Estimates for ideal, clean interfaces

surrogate r2SCAN+rVV10 run on tetragonal BaZrN2(001) with a bcc Ta(110) overlayer (remark: this method failed a lab check: work of separation) finished: work per unit area to separate the interface into two free surfaces = 0.96 J/m²
surrogate r2SCAN+rVV10 run on I41/amd Sn(110) on Fd-3m Bi2Sn2O7(110) (remark: this method failed a lab check: work of separation) finished: work per unit area to separate the interface into two free surfaces = 0.69 J/m²
surrogate r2SCAN+rVV10 run on cubic LaMg(110) with a hexagonal Ta2GaC(0001) overlayer finished: work per unit area to separate the interface into two free surfaces = 3.06 J/m²
surrogate r2SCAN+rVV10 run on SiO2(110) (rutile structure) covered by Pb(111) (remark: this method failed a lab check: a work of adhesion's change between two substrates) finished: reversible work per unit area to separate the interface into two free surfaces = 0.5 J/m²
surrogate r2SCAN+rVV10 run on Ta(110) on B-ended MgB2(10−14) (aluminium diboride structure) (remark: this method has passed no lab check, and failed one on pairs that react) finished: reversible work per unit area to separate the interface into two free surfaces = 3.42 J/m²
surrogate r2SCAN+rVV10 run on rhombohedral RbLaO2(0001) with an orthorhombic YCuS2(100) overlayer finished: work per unit area to separate the interface into two free surfaces = 0.27 J/m²
surrogate r2SCAN+rVV10 run on rhombohedral SbI3(0001) with an orthorhombic TiGe2(001) overlayer (remark: this method failed a lab check: work of separation) finished: work per unit area to separate the interface into two free surfaces = 0.55 J/m²
surrogate r2SCAN+rVV10 run on cubic AgBr(100) with a fcc Cu(111) overlayer (remark: this method failed a lab check: work of separation) finished: work per unit area to separate the interface into two free surfaces = 1.12 J/m²